Ba2ZnAs2 in Cmc21; ML-r2SCAN+rVV10 (remark: without LO-TO splitting); highest zone-center phonon frequency 191 cm⁻¹
Ca3Zn3S2O12 in Ia-3d; ML-r2SCANh (remark: without LO-TO splitting); highest zone-center phonon frequency 911 cm⁻¹
ScNbSnC in P-6m2; ML-DFT (r2SCAN) (remark: without LO-TO splitting); highest zone-center phonon frequency 577 cm⁻¹
Be21Cd13SnO36 in Cc; ML-DFT (r2SCAN) (remark: without LO-TO splitting); highest zone-center phonon frequency 902 cm⁻¹
BaSr2V4F16 in P-31m; ML-r2SCAN+U (remark: without LO-TO splitting); highest zone-center phonon frequency 539 cm⁻¹
Ba4As2Te in Cc; ML-r2SCAN+rVV10 (remark: without LO-TO splitting); highest zone-center phonon frequency 147 cm⁻¹
BiYO3 in Pnma; ML-DFT (r2SCAN) (remark: without LO-TO splitting); highest zone-center phonon frequency 585 cm⁻¹
Hf4Ti11Zn3O31 in R-3; ML-r2SCAN+U (remark: without LO-TO splitting); highest zone-center phonon frequency 790 cm⁻¹